Machine-learning estimates, not calculations

With ML-r2SCAN+rVV10, we obtain for the TaSb2(001)/AlInN2(100) [wurtzite (11-20)] interface (remark: this method failed a lab check: work of separation) a work of separation of 2.54 J/m². Calculations on the Ti3Ge(110)/Na2Te(111) interface with ML-r2SCAN+rVV10 (remark: this method failed a lab check: work of separation) yield a work of separation of 0.72 J/m².